Surrogate-model predictions

We ran surrogate HSE on interstitial H next to interstitial N in HfO2 in Pca21 (remark: shallow levels aren't counted) and found that its trap level Et − Ev (+2/+3) is 1.67 eV.